Estimates from a network trained on simulations for real and hypothetical materials (not calculations)

We ran ML-r2SCAN+rVV10 on Al2Sr2BaP4 (C2/m) and found that its shear modulus is 30.0 GPa.

When a (10-1)-oriented Zn2CdBr6 surface (Pc) is calculated with ML-r2SCAN+rVV10, the surface energy is 0.24 J/m2.